{"compound": "As4Be5K2", "space_group": "Cmcm", "method": "ML-r2SCAN meta-GGA", "optical dielectric constant": 7.47}
{"compound": "MnNa2Se9Si3", "space_group": "P-1", "method": "ML-r2SCAN meta-GGA", "electron band mass [m₀]": 2.29}
{"compound": "Rb4TlY3O8", "space_group": "R-3m", "method": "ML-r2SCAN meta-GGA", "electron band mass [m₀]": 0.53}
{"compound": "O6Sr3TcZn", "space_group": "R-3c", "system": "substitutional Co impurity at the Sr site", "method": "ML-HSE06 hybrid DFT", "remark": "further charges may be stable", "(+/0) thermodynamic transition level above the valence band edge [eV]": 0.50}
{"compound": "crystalline Hf3ZrN4 on amorphous HfO2 with 2 O/nm² between them", "method": "ML-r2SCAN meta-GGA", "remark": "a learned potential made the glass; this method failed a lab check", "gate electrode EWF [eV]": 3.62}
{"compound": "C4Nb4Sc", "space_group": "I4/m", "method": "ML-r2SCAN meta-GGA", "incompressibility [GPa]": 225}
{"compound": "Ag6Ba2Ca3Ge3Se16Zn2", "space_group": "P-1", "system": "for T = 300 K", "method": "ML-r2SCAN meta-GGA", "isotopically pure lattice thermal conductivity [W/m-K]": 0.36}
{"compound": "Rh3Ru4Si(01-15) surface", "space_group": "R-3m", "method": "ML-r2SCAN meta-GGA", "WF [eV]": 4.87}
{"compound": "a-Al–Si–Ti–Y–O (18.9 at.% Al, 11.1 at.% Si, 3.7 at.% Ti, 3.3 at.% Y and 63 at.% O)", "method": "an ML model of a learned potential", "ρ [g/cm³]": 2.96}
{"compound": "Cu3Gd2O20Sc9Si", "space_group": "P6_3", "method": "ML-r2SCAN meta-GGA", "electronic contribution to the dielectric constant from r2SCAN": 4.77}
{"compound": "SrTiO3/NaNbO3 heterojunction on a (001) KSbO3 substrate", "method": "an ML model of a dielectric-dependent hybrid with spin–orbit coupling", "remark": "this method failed a lab check", "ΔE_v (SrTiO3 relative to NaNbO3) [eV]": 0.21}
{"compound": "As4CCa2Hf2N2Zn", "space_group": "R3", "system": "neutral vacant As site, As-rich regime", "method": "ML-r2SCAN meta-GGA", "energy of formation [eV]": 1.90}
{"compound": "YCuS2(001) [Pnma]/ZrCl2(0001) [R3m]", "method": "ML-r2SCAN+rVV10 with HSE06 band edges", "ΔE_v (YCuS2 relative to ZrCl2) [eV]": -1.67}
{"compound": "C32PdSi30Sn", "space_group": "Cm", "method": "ML-GW (G0W0 from r2SCAN)", "predicted VBM–CBM gap [eV]": 1.87}
{"compound": "a-Si–La–Al–O (21.7 at.% Si, 11.8 at.% La, 2.1 at.% Al and 64.3 at.% O)", "method": "an ML model of a learned potential", "ρ [g/cm³]": 3.74}
{"compound": "a-SbTeS (atomic ratio Sb:Te:S = 21:64:15)", "method": "ML-r2SCAN+rVV10", "remark": "a learned potential made the glass", "elastic modulus [GPa]": 20.1}
{"compound": "Ba2F2SnTe3", "space_group": "P-1", "method": "ML-r2SCAN and r2SCAN+rVV10", "optical dielectric constant": 6.30}
{"compound": "AgAuBaSe2", "space_group": "Cmme", "method": "ML-r2SCAN+rVV10", "predicted VBM–CBM gap [eV]": 0.98}
{"compound": "a-BN (atomic ratio B:N = 67:33, mass density 2.156 g cm⁻³)", "method": "ML-r2SCAN+rVV10", "remark": "a learned potential made the glass", "elastic modulus [GPa]": 221}
{"compound": "Cu3Ge5Sr2(101) surface", "space_group": "Ibam", "method": "ML-RPBE", "CO adsorption energy (RPBE) [eV]": -0.48}
{"compound": "C3N5Y", "space_group": "P2_12_12_1", "system": "native N interstitial", "method": "ML-r2SCAN with HSE06 band edges", "remark": "further charges may be stable", "(+/0) thermodynamic transition level above the valence band edge [eV]": 1.63}
{"compound": "monolayer BiOCl on Sn(100)", "method": "ML-r2SCAN+rVV10", "rigid work of separation [J/m^2]": 0.27}
{"compound": "a-Ta0.6Ge0.4O2.3/Si stack", "method": "ML-r2SCAN with hybrid band edges", "remark": "a learned potential made the glass; this method failed a lab check", "electron injection barrier [eV]": 0.93}
{"compound": "CeRhSi", "space_group": "I4_1md", "method": "ML-HSE06 hybrid DFT", "predicted VBM–CBM gap [eV]": 0.00}